Note: every value here is a machine-learned estimate of the named method's result; none was calculated or measured. Some random noise has been added.

Result for the Nb_i defect at the interface that Si(111) forms with Pd₅B₂ (remark: an idealized interface), ML-predicted DFT (r2SCAN) level, interface segregation energy (lowest-energy interface site minus semiconductor bulk site): -1.7 eV.
Evaluating the best-site segregation energy for the copper interstitial at the interface of Ba on SiGe(110) (remark: an idealized interface) with ML-predicted DFT (r2SCAN) gives -1.2 eV.
According to ML-predicted hybrid DFT (HSE06), the binding energy (neutral pair from neutral constituents, positive means attraction) for a vacancy–iron defect pair (V_{Sb}–Feᵢ) in GaSb equals about 2.2 eV.
In the case of the Na$_\text{Ti}$–Vac$_\text{O}$ center in tetragonal strontium titanate, the E$_{b}$ (isolated defects minus complex) for neutral pair from neutral constituents from ML-predicted hybrid DFT (HSE06) is 5.4 eV.
For a system consisting of the complex formed by Sn on the Zn site and the Ag interstitial in cubic ZnTe, the ML-predicted hybrid DFT (HSE06) complex binding energy (neutral pair from neutral constituents, isolated defects minus complex) is 1.05 eV.
The binding energy of the complex (neutral defects, positive means attraction) for Co on Ge's site next to interstitial Co in zinc-blende SiGe (F-43m, an ordered alloy), according to ML-predicted hybrid DFT (HSE06), is 1.60 eV.
With ML-predicted hybrid DFT (HSE06), the Eb for neutral pair from neutral constituents (positive = bound) for the Ni–P complex (Ni_i–P_Si) in diamond cubic Si (#227) is about 0.3 eV.
What does ML-predicted hybrid DFT (HSE06) give for the defect-defect binding energy of the niobium adatom immediately neighbouring one chlorine atom adsorbed on the sheet in single-layer MoTe₂ (remark: all defects neutral)? 0.96 eV.
The entry for cobalt at an interstitial site added to a monovacancy with four Al substituted in its first shell in diamond-cubic germanium (Fd-3m, No. 227) records the ML-predicted hybrid DFT (HSE06) interstitial binding energy (relative to the existing neutral cluster and a distant neutral interstitial, positive if bound) as about 2.1 eV.
In the ML-predicted hybrid DFT (HSE06) description of a complex of a Se-for-As substitution and interstitial S (Se_As–S_i) in cubic AsB (No. 216), the association energy (isolated defects minus complex) for neutral defects is 1.3 eV.
Using ML-predicted r2SCAN+rVV10, we find that the relaxed film-substrate work of separation for the CoAl(110)-on-C54-structured TiSi₂(111) interface carrying aluminum impurities at 6.7e14 cm⁻² (remark: this method has passed no lab check, and failed one on pairs that react) is about 2.92 J m-2.
Next is a complex of interstitial nickel and an oxygen vacancy defect in monoclinic HfO2, where ML-predicted hybrid DFT (HSE06) puts the Eb (neutral pair from neutral constituents, energy released on pairing) at 1.9 eV.
This section concerns an interface holding magnesium at a coverage of 0.15 ML between Ru(0001) and quartz-structured GeO₂(0001) (remark: not checked against measurements), whose interfacial work of separation in ML-predicted DFT (r2SCAN) is 0.9 J m-2.
With exchange and correlation described by ML-predicted DFT (r2SCAN), the best-site segregation energy (interface minus semiconductor interior) for the WC (WC type)/Si(111) heterointerface hosting substitutional antimony on the Si site (remark: an idealized interface) is -0.65 eV.
We consider Nb_i–Y_Si in zinc-blende SiGe (ordered alloy), for which the ML-predicted hybrid DFT (HSE06) E_bind (neutral pair from neutral constituents, isolated defects minus complex) is about 2.31 eV.
Note on a film of Mo(110) on N-terminated Ta₂N(11-21) with hydrogen at an areal density of 5.9 nm^-2 at the interface (remark: this method has passed no lab check, and failed one on pairs that react): film-substrate work of separation (including relaxation, with the impurity remaining on the surface where it is more stable) with ML-predicted r2SCAN+rVV10 is 2.9 J m-2.
